Machine-learning estimates, not calculations

[ML-estimated HSE06] monoclinic HfO2 in P21/c, interstitial Co next to interstitial Mn: binding energy of the complex formed via Co_i(+2) + Mn_i(+1) → Co_i–Mn_i(+3) = -0.07 eV